# Approximate values from a learned model for materials that may not exist (not simulated directly)

Formula & Symmetry & System & Functional & Remark & Result \\
\hline
TaTiYO$_{6}$(0001) surface & #163 & - & ML-DFT-r2SCAN & - & surface energy 1.19 J/m2 \\
Ta$_{2}$ZnCaO$_{7}$ & #71 & - & ML-DFT-r2SCAN & - & mean electron effective mass 0.75 m_e \\
a-Si$_{30.6}$Sr$_{7.2}$O$_{49.8}$N$_{12.4}$ & - & - & an ML model of a learned potential & - & density 2.88 g/cm³ \\
Sb$_{2}$SeO$_{7}$ & #31 & - & ML-r2SCAN+rVV10 & - & mean electron effective mass 0.53 m_e \\
amorphous barium zinc silicon tin oxide (Ba$_{0.38}$Zn$_{0.25}$Si$_{0.2}$Sn$_{0.17}$O$_{1.37}$) & - & - & ML-r2SCAN+rVV10 & a learned potential made the glass & formation energy -2.54 eV/atom \\
Ca3S2Cl2 & C2/m & - & ML-r2SCAN+rVV10 & - & hole mass 1.39 m_e \\
LuInN2 & P3m1 & (01-11) surface & ML-DFT-r2SCAN & - & ionization energy 4.18 eV \\
α-Ga$_{2}$O$_{3}$(0001) covered by Ti$_{3}$Sb & - & - & ML-DFT-r2SCAN & - & interface energy -4.11 J/m² \\
AuCuBa$_{2}$ & #160 & neutral V$_{Ba}$ defect, μ_Ba at the Ba-rich limit & ML-DFT-r2SCAN & - & formation energy 1.91 eV \\
V$_{2}$Mn$_{2}$O$_{7}$ & #46 & - & ML-r2SCAN and HSE06 & - & static dielectric constant 20.5 \\
Co6Re2Ni24MoPt3 & R3m & (11-26) surface & ML-DFT-r2SCAN & - & surface energy 2.41 J/m2 \\
CdHg$_{2}$Te$_{2}$S & #36 & Cu$_{i}$ defect & an ML model of the study of a defect (r2SCAN+rVV10, against HSE06's band edges) & further charges may be stable & defect's formation energy in mid-gap, under the growth that favours it 0.43 eV \\
AlAgO$_{2}$ & #136 & - & ML-DFT-r2SCAN & - & hole mass 1.65 m_e \\
interface of Al$_{x}$Ga$_{1-x}$Sb (x = 0.375) with InAs$_{1-x}$P$_{x}$ (x = 0.5) on a (001) InAs substrate & - & - & ML-HSE06 + SOC & this method failed a lab check & electron barrier from the first layer into the second -1.00 eV \\
tetragonal TiAlN$_{2}$(001) [rock salt (100)]/tetragonal Ga$_{2}$AsP(100) [zincblende (110)] & - & - & ML-r2SCAN+rVV10 with HSE06 band edges & this method failed a lab check & electron barrier 1.16 eV \\
cubic ZnS(110) deposited on columbite MgNb$_{2}$O$_{6}$(100) & - & - & ML-r2SCAN+rVV10 with HSE06 band edges & - & valence offset (film less substrate) 1.81 eV \\